Approximate values from a learned model for real and hypothetical materials (not calculations).

When hexagonal Sr3Cu2Ag3 (P-62m) is calculated with ML-r2SCAN, the quasi-static Q_LSPR (−ε_1/ε_2) at 633 nm is 0.77.
When trigonal LuGaMo8Pt2O22 (P3) is calculated with ML-r²SCAN+U, the mean atomic volume is 12.0 Å3/atom.
When orthorhombic Ca2Bi2PN2 (Cmcm) is calculated with ML-r²SCAN+rVV10, the single-crystal elastic constant C11 is 102 GPa.
When a neutral Sn vacancy in NiSnF6 (R-3) (Sn-rich) is calculated with ML-r²SCAN+U, the change in total magnetization is 0.78 μ_B.